ML-r²SCAN+rVV10 with HSE06 band edges predicts that Fm-3m LiCl(100) on Fddd Ag2SO4(011) has a conduction band offset of LiCl with respect to Ag2SO4 of 3.8 eV. ML-r²SCAN+rVV10 with HSE06 band edges gives a SrP(10-10) [P-62m]/BiPO4(10-10) [P3_121] stack a conduction band offset of SrP with respect to BiPO4 of -0.8 eV. ML-r²SCAN+rVV10 with HSE06 band edges predicts that a BaSe(100) [Fm-3m]/Ag2ZnSiS4(010) [Pc] stack, coincidence cell 2 has a conduction band offset of BaSe with respect to Ag2ZnSiS4 of 0.2 eV. ML-r²SCAN+rVV10 with HSE06 band edges predicts that a TeO3(0001) [R-3c]/WSe2(0001) [P6_3/mmc] stack has a conduction band offset of TeO3 with respect to WSe2 of -1.2 eV. ML-r²SCAN+rVV10 with HSE06 band edges gives a FeF2(110) [P4_2/mnm]/GeTe(110) [Fm-3m] stack a conduction band offset of FeF2 with respect to GeTe of 2.0 eV. ML-r²SCAN+rVV10 with HSE06 band edges gives a LiBr(100) [Fm-3m]/SrMg2N2(0001) [P-3m1] stack a conduction band offset of LiBr with respect to SrMg2N2 of 0.5 eV. ML-r²SCAN+rVV10 with HSE06 band edges predicts that an In2Si2O7(010) [C2/m]/TaON(11-1) [P2_1/c] stack has a conduction band offset of In2Si2O7 with respect to TaON of 0.4 eV. ML-r²SCAN+rVV10 with HSE06 band edges gives I41/a SrMoO4(001) on 6H SiC(0001)A, fit 2 a conduction band offset of SrMoO4 with respect to SiC of -1.0 eV. ML-r²SCAN+rVV10 with HSE06 band edges predicts that I-42m Cu2ZnSiTe4(001) on R-3m Ba2NF(10-14) has a conduction band offset of Cu2ZnSiTe4 with respect to Ba2NF of -0.7 eV. ML-r²SCAN+rVV10 with HSE06 band edges predicts that an InSe(0001) [P-6m2]/Ag2SiS3(001) [P2_1/c] stack has a conduction band offset of InSe with respect to Ag2SiS3 of -1.4 eV. ML-r²SCAN+rVV10 with HSE06 band edges gives a Mg2GeO4(111) [Fd-3m]/Cu2CdSiS4(110) [Pmn2_1] stack a conduction band offset of Mg2GeO4 with respect to Cu2CdSiS4 of 0.5 eV. ML-r²SCAN+rVV10 with HSE06 band edges predicts that a Cu2GeS3(010) [Cc]/Sr3BiN(110) [Pm-3m] stack, coincidence cell 2 has a conduction band offset of Cu2GeS3 with respect to Sr3BiN of -0.4 eV. ML-r²SCAN+rVV10 with HSE06 band edges gives a MgO(100) [Fm-3m]/BiNbO4(010) [Pnna] stack a conduction band offset of MgO with respect to BiNbO4 of 2.6 eV. ML-r²SCAN+rVV10 with HSE06 band edges predicts that a MgTi2O5(001) [Cmcm]/SrAgP(10-10) [P6_3/mmc] stack has a conduction band offset of MgTi2O5 with respect to SrAgP of -0.3 eV. ML-r²SCAN+rVV10 with HSE06 band edges gives an AlF3(11-20) [R-3c]/AlAs(110) [F-43m] stack a conduction band offset of AlF3 with respect to AlAs of 1.6 eV. ML-r²SCAN+rVV10 with HSE06 band edges gives a CaMg2Sb2(10-11) [P-3m1]/ZrS3(001) [P2_1/m] stack a conduction band offset of CaMg2Sb2 with respect to ZrS3 of 1.1 eV. ML-r²SCAN+rVV10 with HSE06 band edges predicts that a LaYO3(110) [Pnma]/CsHgF3(100) [Pm-3m] stack, coincidence cell 2 has a conduction band offset of LaYO3 with respect to CsHgF3 of 4.8 eV. ML-r²SCAN+rVV10 with HSE06 band edges gives a Ca2Sn(001) [Pnma]/CuAlS2(110) [I-42d] stack a conduction band offset of Ca2Sn with respect to CuAlS2 of -0.8 eV. ML-r²SCAN+rVV10 with HSE06 band edges predicts that a LaSb5O12(10-14) [R-3m]/InGaO3(0001) [P6_3/mmc] stack has a conduction band offset of LaSb5O12 with respect to InGaO3 of 1.5 eV. ML-r²SCAN+rVV10 with HSE06 band edges predicts that a NaBr(100) [Fm-3m]/CdSe(110) [F-43m] stack, coincidence cell 2 has a conduction band offset of NaBr with respect to CdSe of 2.5 eV. ML-r²SCAN+rVV10 with HSE06 band edges gives a BaZnO2(10-12) [P3_121]/SrGeO3(110) [Pm-3m] stack a conduction band offset of BaZnO2 with respect to SrGeO3 of 2.1 eV. ML-r²SCAN+rVV10 with HSE06 band edges predicts that a CeO2(110) [Fm-3m]/CuInS2(110) [I-42d] stack has a conduction band offset of CeO2 with respect to CuInS2 of 0.1 eV. ML-r²SCAN+rVV10 with HSE06 band edges predicts that a NiSi3P4(101) [I-42m]/Sr2SnS4(100) [Ama2] stack has a conduction band offset of NiSi3P4 with respect to Sr2SnS4 of -0.8 eV. ML-r²SCAN+rVV10 with HSE06 band edges predicts that a SrF2(110) [Fm-3m]/KLaS2(10-11) [R-3m] stack has a conduction band offset of SrF2 with respect to KLaS2 of 1.9 eV.